Surrogate-model predictions

{"formula": "KCl(001)–Ni(111) interface", "xc": "ML-r2SCAN+rVV10", "remark": "this method failed a lab check: a work of adhesion's change between two substrates", "separation work [J/m^2]": 0.45}
{"formula": "Pm-3m HoHg(100) grown on Fd-3m LuIr2(111)", "xc": "ML-r2SCAN+rVV10", "ideal work of separation (W_sep) [J/m^2]": 3.93}
{"formula": "P63/mmc Ti3AlC2(0001) on P63/mmc Lu(0001)", "xc": "ML-r2SCAN+rVV10", "ideal work of separation (W_sep) [J/m^2]": 3.24}
{"formula": "P2/c ScTaO4(110) grown on F-43m ZnTe(110)", "xc": "ML-r2SCAN+rVV10", "ideal work of separation (W_sep) [J/m^2]": 0.41}
{"formula": "P63/mcm Ti5Si3(10-10) grown on Ama2 Sr2GeSe4(100)", "xc": "ML-r2SCAN+rVV10", "remark": "this method failed a lab check: work of separation", "ideal work of separation (W_sep) [J/m^2]": 2.26}
{"formula": "Immm V3B4(001) grown on I4/m Ta4N5(001)", "xc": "ML-r2SCAN+rVV10", "ideal work of separation (W_sep) [J/m^2]": 5.89}
{"formula": "P63/mmc Ta2GaC(0001) on P63/mmc Tc(0001)", "xc": "ML-r2SCAN+rVV10", "ideal work of separation (W_sep) [J/m^2]": 5.57}
{"formula": "Pna21 CdP2(010) grown on Pnma SrCO3(101)", "xc": "ML-r2SCAN+rVV10", "ideal work of separation (W_sep) [J/m^2]": 0.58}
{"formula": "CuZn(110) on Ti-ended Ti3SiC2(0001) (312 MAX structure)", "xc": "ML-r2SCAN+rVV10", "remark": "this method has passed no lab check, and failed one on pairs that react", "separation work [J/m^2]": 3.87}
{"formula": "Cmcm TaB(010) grown on Fm-3m SrF2(110)", "xc": "ML-r2SCAN+rVV10", "remark": "this method failed a lab check: work of separation", "ideal work of separation (W_sep) [J/m^2]": 0.79}
{"formula": "Im-3m Ta(111) on R-3m Bi2Se3(0001)", "xc": "ML-r2SCAN+rVV10", "remark": "this method failed a lab check: work of separation", "ideal work of separation (W_sep) [J/m^2]": 2.93}
{"formula": "Im-3m Mo(100) grown on F-43m CdTe(110)", "xc": "ML-r2SCAN+rVV10", "remark": "this method failed a lab check: work of separation", "ideal work of separation (W_sep) [J/m^2]": 2.1}